Approximate values from a learned model for possibly hypothetical materials (not first-principles results).

Crystal & Theory & Remark & Formation energy E_f [eV atom⁻¹] \\
\hline
amorphous Ni49Si51 at 2.324 g/cm³ & ML-r2SCAN+rVV10 & a learned potential made the glass & -0.15 \\
Si50N31Ta19 glass (mass density 2.589 g cm⁻³) & ML-r2SCAN+rVV10 & a learned potential made the glass & -0.55 \\
amorphous Al60Si23N17 oxide & ML-r2SCAN+rVV10 & a learned potential made the glass & -2.90 \\
42.9Al2O3-57.1SiO2 glass (mol%) & ML-r2SCAN+rVV10 & a learned potential made the glass & -3.08 \\
amorphous Al71La15B14 oxynitride with 7% N & ML-r2SCAN+rVV10 & a learned potential made the glass & -3.08 \\
37.9Ga2O3-33.1SnO2-29SiO2 glass (mol%) & ML-r2SCAN+rVV10 & a learned potential made the glass & -2.12 \\
Zr28Te72 glass & ML-r2SCAN+rVV10 & a learned potential made the glass & -0.50 \\
Si41As47S12 glass & ML-r2SCAN+rVV10 & a learned potential made the glass & -0.05 \\
amorphous Sr oxynitride with 12% N & ML-r2SCAN+rVV10 & a learned potential made the glass & -2.48 \\
Ti0.51Mg0.49O0.989N0.347 glass & ML-r2SCAN+rVV10 & a learned potential made the glass & -2.68 \\
80.4ZnO-13.8GeO2-5.8In2O3 glass (mol%) & ML-r2SCAN+rVV10 & a learned potential made the glass & -1.62 \\
B0.56La0.44O0.797N0.468 glass & ML-r2SCAN+rVV10 & a learned potential made the glass & -2.47 \\